Properties predicted by machine learning for real and hypothetical materials (not calculations):

Calculations on C on As's site in InAlAs2 (P-4m2) (in the growth that favours it most) with ML-r2SCAN+rVV10 with HSE06 band edges (remark: further charges may be stable) yield a defect formation enthalpy with the Fermi energy at midgap of 1.8 eV.